- SrSn$_{0.75}$Ge$_{0.25}$O$_{3}$/KNbO$_{3}$ interface (substrate: AgTaO$_{3}$(001)): an ML model of a dielectric-dependent hybrid + spin-orbit coupling (remark: this method failed a lab check) electron barrier from the first layer into the second -0.84 eV